Surrogate-model predictions

formula; space group; system; functional; remark; result
bixbyite Sc2O3; -; nearest-neighbor pair of a Cu interstitial and F replacing an O atom; ML-predicted HSE06; shallow levels aren't counted; ε(+3/+2) − E_V 1.96 eV
α-Al2O3; -; Sn on the Al site beside a N_O substitution; surrogate HSE06; shallow levels aren't counted; E(+4/+2) − E_VBM 0.52 eV
diamond; -; Sr_C substitution next to an extra, interstitial sodium atom; surrogate HSE06; -; binding energy (positive if they attract) (Sr_C(0) + Na_i(+1) → Sr_C–Na_i(+1)) 2.25 eV
β-Si3N4; -; Sn substituting for Si paired with a Ti atom occupying a Si site; ML-predicted HSE06; shallow levels aren't counted; location of ε(-2/-3) above the valence band edge 4.63 eV
2H-WSe2; -; Cl substituting for Se paired with a Mn atom at an interstitial site; ML-estimated HSE06; -; binding energy (positive if they attract) (between neutral defects) 0.7 eV
wurtzite ZnO; P63mc; Hf on Zn's site next to a vacancy of Zn; surrogate HSE06; -; binding energy, neutral complex from neutral partners 5.46 eV
zircon-type HfSiO4; -; complex of Ga replacing an O atom and Sn replacing a Hf atom; ML-estimated HSE06; -; energy gain upon Ga_O(+5) + Sn_Hf(0) → Ga_O–Sn_Hf(+5) 0.36 eV
m-ZrO2; -; complex of indium in place of one zirconium atom and substitutional magnesium on the zirconium sublattice; ML-estimated HSE06; -; fixed-charge binding energy for In_Zr(-1) + Mg_Zr(+1) → In_Zr–Mg_Zr(0) 0.82 eV
monoclinic HfO2; -; Mg on Hf's site next to Mn on Hf's site; ML-HSE06; -; energy lowering upon pairing, Mg_Hf(-2) + Mn_Hf(-3) → Mg_Hf–Mn_Hf(-5) -1.15 eV
germanium; -; nearest-neighbour pair of the Be interstitial and the Ni-on-Ge substitution; ML-HSE06; -; binding energy (positive if they attract) (between neutral defects) 1.72 eV
bulk hexagonal BN; -; Si on the B sublattice and an extra C atom between lattice sites on neighbouring sites; surrogate HSE06; -; charge-conserving binding energy for Si_B(+1) + C_i(+1) → Si_B–C_i(+2) -0.76 eV
Si; Fd-3m; Bi migration by the interstitial mechanism, diamond-cubic, charge 0; surrogate r2SCAN; -; migration enthalpy 1.31 eV
beta-Ga2O3; C2/m; complex of substitutional C on the O site and N at a site normally held by O at nearest-neighbour separation; ML-estimated HSE06; -; binding energy for E_F pinned at mid-gap 2.88 eV
rutile (TiO2); -; W_Ti-Fe_i complex; surrogate HSE06; shallow levels aren't counted; +2/+1 thermodynamic level below the CBM 0.42 eV
wurtzite AlN; -; Pd interstitial [+2]; surrogate r2SCAN; -; migration barrier 1.61 eV
4H-SiC; -; substitutional Cl on the C site as a nearest neighbour of substitutional O on the C site; estimated HSE06; -; binding energy (positive if they attract) (Cl_C(+1) + O_C(+1) → Cl_C–O_C(+2)) 1.03 eV